Properties predicted by machine learning for possibly hypothetical materials

ML-HSE06 hybrid DFT run on SrGe2P2 (P42mc), tellurium atom occupying a phosphorus lattice site (Te_{P}) (remark: further charges may be stable) finished: transition level below conduction band (0/-1) = 0.04 eV